Machine-learning estimates for known or invented materials (not calculations).

ML-r2SCAN+rVV10 predicts that Mg8Hg7IrSe8S8 (P21) has an estimated bandgap of 0.36 eV. ML-OFR2 predicts that Ta2Nb6SnC5 (#63) has an estimated bandgap of 0.00 eV.